Machine-learning estimates, not calculations

Calculations on the CuS(0001)/Hf2S(10-10) interface with ML-estimated r2SCAN+rVV10 yield an ideal work of separation of 2.33 J m-2.

With ML-estimated r2SCAN+rVV10, we obtain for the YGe3(010)/Ru2Si(001) interface an ideal work of separation of 3.68 J m-2.

With ML-estimated r2SCAN+rVV10, we obtain for the Zr2InN(0001)/ZrSe3(001) interface (remark: this method failed a lab check: work of separation) an ideal work of separation of 2.86 J m-2.

Calculations on the Mo(111)/HfMo2(111) interface with ML-estimated r2SCAN+rVV10 yield an ideal work of separation of 5.31 J m-2.

With ML-estimated r2SCAN+rVV10, we obtain for Pm-3m PrCd(110) on P63/mmc Zn(10-10) an ideal work of separation of 1.89 J m-2.

Calculations on the Zr2Si(211)/NbPd3(101) interface with ML-estimated r2SCAN+rVV10 yield an ideal work of separation of 3.89 J m-2.

Calculations on R-3c Ga2O3(0001) on P-3m1 MgBr2(0001) with ML-estimated r2SCAN+rVV10 yield an ideal work of separation of 0.28 J m-2.

Calculations on the HoHg(100)/Ba3GeO(010) interface with ML-estimated r2SCAN+rVV10 (remark: this method failed a lab check: work of separation) yield an ideal work of separation of 1.57 J m-2.

Calculations on the TaB(001)/BaAg2(112) interface with ML-estimated r2SCAN+rVV10 yield an ideal work of separation of 2.16 J m-2.

Calculations on F-43m GaP(110) on P21/c ZnAs2(100) with ML-estimated r2SCAN+rVV10 yield an ideal work of separation of 0.45 J m-2.

Calculations on a CuAu(101)/MoN-terminated MoN(11−20) stack with ML-estimated r2SCAN+rVV10 (remark: this method has passed no lab check, and failed one on pairs that react) yield an ideal work of separation of 2.8 J m-2.

With ML-estimated r2SCAN+rVV10, we obtain for the TaRu(101)/SrNbO3(010) interface an ideal work of separation of 2.8 J m-2.

Calculations on the PdCoO2(01-12)/Ta2C(01-11) interface with ML-estimated r2SCAN+rVV10 yield an ideal work of separation of 3.17 J m-2.

With ML-estimated r2SCAN+rVV10, we obtain for the FeRh(100)/PdTe2(0001) interface an ideal work of separation of 2.44 J m-2.

With ML-estimated r2SCAN+rVV10, we obtain for the NbAs(101)/Ta3B2(100) interface an ideal work of separation of 3.71 J m-2.

With ML-estimated r2SCAN+rVV10, we obtain for Fm-3m Co(100) on Fm-3m AcH2(111) an ideal work of separation of 2.18 J m-2.

With ML-estimated r2SCAN+rVV10, we obtain for the Ti3AlC(111)/FeNi(001) interface an ideal work of separation of 4.65 J m-2.

With ML-estimated r2SCAN+rVV10, we obtain for the Mn3Ga(001)/Co2MnAl(100) interface an ideal work of separation of 5 J m-2.

Calculations on the Pt2Ge(10-11)/SiC2N4(100) interface with ML-estimated r2SCAN+rVV10 (remark: this method failed a lab check: work of separation) yield an ideal work of separation of 0.91 J m-2.

Calculations on the HfH2(112)/SnWO4(010) interface with ML-estimated r2SCAN+rVV10 (remark: this method failed a lab check: work of separation) yield an ideal work of separation of 1.49 J m-2.

Calculations on the NbRu(101)/RbIO3(11-20) interface with ML-estimated r2SCAN+rVV10 (remark: this method failed a lab check: work of separation) yield an ideal work of separation of 3.47 J m-2.

Calculations on Pnnm CuSe2(101) on Pm-3m NbIr3(100) with ML-estimated r2SCAN+rVV10 yield an ideal work of separation of 3.38 J m-2.

With ML-estimated r2SCAN+rVV10, we obtain for the TaNi3(010)/CuAu(001) interface an ideal work of separation of 4.27 J m-2.

Calculations on the Ru2Si(100)/PrCd(100) interface with ML-estimated r2SCAN+rVV10 yield an ideal work of separation of 4.46 J m-2.